Values estimated by a neural network for real and hypothetical materials (not simulated directly)

With ML-r2SCAN, we obtain for K2Sn2Se3S3 (C2) (temperature: 300) a r2SCAN-BTE orientationally averaged lattice thermal conductivity at 300 K in the isotopically pure limit of 0.5 W/mK.

With ML-r2SCAN+U, we obtain for Mn₂SnTiO₆ (R3) an electron band mass of 1.6 m_0.

With ML-r2SCAN, we obtain for the (11-21) surface of ZrReSi (P-62m) an E_surf of 2.6 J m⁻².

With ML-r2SCAN+rVV10, we obtain for P4/mmm NbRu(111) on I4/mcm Hf2Si(101) (remark: this method failed a lab check) a work of separation of 4.7 J m⁻².

Calculations on BaLaAlO₄ (P2₁2₁2₁) with ML-r2SCAN+rVV10 yield a hole mass of 4 m_0.

Calculations on a (11-3) slab of BaY₂CoO₅ (Pnma) (from the bulk band edges) with ML-HSE06 yield an ionisation energy of 4.9 eV.

With ML-HSE06 with spin–orbit coupling, we obtain for Al₀.₀₆₂₅Ga₀.₉₃₇₅As₀.₂₅Sb₀.₇₅/In₀.₃₇₅Ga₀.₆₂₅P₀.₃₇₅Sb₀.₆₂₅ on InP(001) (remark: this method failed a lab check) a VBO (Al₀.₀₆₂₅Ga₀.₉₃₇₅As₀.₂₅Sb₀.₇₅ − In₀.₃₇₅Ga₀.₆₂₅P₀.₃₇₅Sb₀.₆₂₅) of 0.1 eV.

Calculations on AlGaAs (Al fraction 0.625)/AlAs on GaSb(001) with ML-HSE06 with spin–orbit coupling (remark: this method failed a lab check) yield a VBO (Al₀.₆₂₅Ga₀.₃₇₅As − AlAs) of 0.2 eV.

Calculations on Mg₂InBO₄F₂ (Pnma) with ML-HSE06 yield an estimated electronic band gap of 5.2 eV.

With ML-r2SCAN+rVV10, we obtain for RbYFeS₃ (P6₃/mmc) an estimated electronic band gap of 0.5 eV.

Calculations on Si(110) covered by CoZn₁₃, with O segregated at the interface with ML-r2SCAN yield an interfacial energy σ of -0.2 J m⁻².

Calculations on YHf₂Zn₉ (R-3m) with ML-r2SCAN yield an unscreened plasma frequency of 3.9 eV.